# Machine-learning estimates for real and hypothetical materials

Calculations on tetragonal ordered RhHg₀.₅Cd₀.₅ in P4/mmm with ML-HSE yield an estimated bandgap energy of 0.00 eV.
Calculations on amorphous Ag73Ga27 oxide with ML-r2SCAN+rVV10 (remark: a learned potential made the glass) yield a formation energy per atom (E_form) of -1.03 eV atom⁻¹.
Calculations on In0.25Al0.75Sb/In0.625Ga0.375As on GaP0.3125Sb0.6875(001) with ML-HSE06 with spin–orbit coupling (remark: this method failed a lab check) yield a ΔE_v (In₀.₂₅Al₀.₇₅Sb relative to In₀.₆₂₅Ga₀.₃₇₅As) of 0.61 eV.
With ML-r²SCAN, we obtain for orthorhombic In₃CO₂ in Immm a ρ(300 K) of 27.4 micro-ohm cm.
With ML-r²SCAN, we obtain for MgAg6Sn2 in P42/mnm a free-carrier plasma frequency of 5.56 eV.
Calculations on orthorhombic CaHgSiS₄ in Ama2 with ML-r2SCAN+rVV10 yield a static dielectric constant κ of 14.9.
With ML-r²SCAN, we obtain for monoclinic Na₁₂Zn₂Cu in C2/m an enthalpy of formation of 0.04 eV atom⁻¹.
Calculations on amorphous GeSbTe (atomic ratio Ge:Sb:Te = 14:12:74) with ML-r2SCAN+D3 (remark: a learned potential made the glass) yield an estimated bandgap energy with band tails omitted of 0.90 eV.
With ML-r2SCAN+rVV10, we obtain for amorphous TiAsTeSe (atomic ratio Ti:As:Te:Se = 31:19:9:41) (remark: a learned potential made the glass) a Young's modulus E of 40.3 GPa.
Calculations on tetragonal Ti₅Co₄Ir in P4/mmm with ML-r²SCAN yield a modulus of rigidity of 87 GPa.
With ML-GGA-PBEsol, we obtain for ZrTaW in Imma an enthalpy of formation of -0.02 eV atom⁻¹.
With ML-r²SCAN, we obtain for a dilute Cr solute in Ag in P63/mmc an impurity solution energy relative to its pure element of 0.75 eV.
With ML-r2SCAN+rVV10, we obtain for hexagonal CsNa₄AgP₂ in P6₃/mmc a conduction-band effective mass of 0.265 m₀.
With ML-HSE06 with spin–orbit coupling, we obtain for the junction between GaSb₀.₁₈₇₅As₀.₈₁₂₅ and In₀.₁₂₅Al₀.₈₇₅As₀.₂₅P₀.₇₅ on In₀.₆₂₅Al₀.₃₇₅As(001) (remark: this method failed a lab check) a ΔE_v (GaAs₀.₈₁₂₅Sb₀.₁₈₇₅ relative to In₀.₁₂₅Al₀.₈₇₅As₀.₂₅P₀.₇₅) of 0.77 eV.
With ML-r²SCAN, we obtain for tetragonal SrVH₂O in I4/mcm a modulus of rigidity of 62 GPa.
With ML-GGA-PBEsol, we obtain for rhombohedral Zr₃Mn₆Te₃Se₁₉ in R3m a modulus of rigidity of 16.3 GPa.
With ML-r²SCAN, we obtain for C49-TiSi2 on H-terminated diamond(111) an interface energy of 0.59 J m-2.
With ML-r²SCAN, we obtain for rhombohedral ZrSc₄Nb₃Si₄ in R3̄ a ρ(300 K) of 78 micro-ohm cm.
With ML-HSE06 with spin–orbit coupling, we obtain for the junction between AlSb and GaSb₀.₄₃₇₅P₀.₅₆₂₅ on GaSb(001) (remark: this method failed a lab check) a ΔE_c (GaP₀.₅₆₂₅Sb₀.₄₃₇₅ relative to AlSb) of -0.72 eV.
Calculations on orthorhombic CuPBO₄ in Imma with ML-r2SCAN+U yield an enthalpy of formation of -1.88 eV atom⁻¹.
With ML-HSE, we obtain for monoclinic Cs₃Sr₂PaTe₆ in C2/m an estimated bandgap energy of 2.23 eV.
With ML-r²SCAN, we obtain for cubic NaGa₄F₁₂ in Im3̄ a modulus of rigidity of 46.3 GPa.
Calculations on NiAl(110) deposited on spinel-type ZnGa₂O₄(001) with ML-r2SCAN+rVV10 with HSE06 band edges yield an n-SBH of 0.59 eV.
Calculations on cubic SrLaPt₄ in F4̄3m with ML-r²SCAN yield a modulus of rigidity of 57 GPa.
With ML-r2SCAN+rVV10 with HSE06 band edges, we obtain for Ho₂O₃(110) (Ia3̄) on top of Ca₂Ta₂O₇(100) (Fd3̄m) (remark: 4f levels left out) a ΔE_v (Ho₂O₃ relative to Ca₂Ta₂O₇) of -1.37 eV.
Calculations on orthorhombic Fr₂Se₂ in Immm with ML-r2SCAN and r2SCAN+rVV10 yield a static dielectric constant κ of 5.78.
With ML-r²SCAN, we obtain for monoclinic UMo₇O₂₄ in C2/m an effective hole mass of 4.4 m₀.
With ML-r2SCAN+rVV10, we obtain for Ru(0001) on TeO2(101) (paratellurite structure) (remark: this method failed a lab check) a work of interfacial separation per unit area of 1.49 J m-2.
Calculations on TiS₃(001) (P2₁/m) on top of Te₂O₅(100) (P2₁), coincidence cell 2 with ML-r2SCAN+rVV10 with HSE06 band edges yield a ΔE_v (TiS₃ relative to Te₂O₅) of 2.51 eV.
Calculations on orthorhombic TlTi₂F₇ in Cmmm with ML-r2SCAN+U yield an enthalpy of formation of -3.38 eV atom⁻¹.
With ML-HSE, we obtain for rhombohedral NbTiAs₃ in R3m an estimated bandgap energy of 0.00 eV.
Calculations on tetragonal Zr₂YSe₂ in I4/mmm with ML-PBEsol with spin–orbit coupling yield a ρ(300 K) of 39.7 micro-ohm cm.